formula	symmetry	method	remark	result
Sr5As4	Cmce	ML-r2SCAN+rVV10	without LO-TO splitting	top zone-centre optical mode 221 1/cm
Lu6MnCu7Sn3Ge	P-62m	ML-r2SCAN	-	plasma energy 2.64 eV